Machine-learning estimates, not calculations

When $\mathrm{V_{As}}$-mediated $\mathrm{Cl_{As}}$ diffusion in zincblende GaAs (1- charge state) is calculated with ML-estimated hybrid DFT (HSE06), the migration barrier is 2.8 eV.
When $\mathrm{V_{Si}}$-mediated $\mathrm{N_{Si}}$ diffusion in 3C-SiC (1+ charge state) is calculated with surrogate DFT (r2SCAN), the migration barrier is 6.72 eV.
When W diffusing interstitially in corundum Al$_2$O$_3$ (neutral charge state) is calculated with ML-DFT (r2SCAN), the migration barrier is 2.63 eV.
When $\mathrm{V_{Ge}}$-mediated $\mathrm{Sr_{Ge}}$ diffusion in rutile GeO$_2$ (6- charge state) is calculated with surrogate DFT (r2SCAN), the migration barrier is 2.65 eV.
We ran ML-estimated DFT (r2SCAN) on W migration by the interstitial mechanism in LaAlO3 (R-3c) (rhombohedral, charge +6) and found that its migration barrier is 3.54 eV.
We ran ML-DFT (r2SCAN) on $\mathrm{V_{Sc}}$-mediated $\mathrm{C_{Sc}}$ diffusion in bixbyite Sc$_2$O$_3$ (2- charge state) and found that its migration barrier is 2.8 eV.
When Fe migration by the vacancy mechanism in SnO2 (P42/mnm) (rutile, on Sn's site, paired with a vacancy of Sn, charge -4) is calculated with ML-estimated DFT (r2SCAN), the migration barrier is 2.22 eV.
When B diffusing interstitially in β-Ga$_2$O$_3$ (1- charge state) is calculated with estimated DFT (r2SCAN), the migration barrier is 1.6 eV.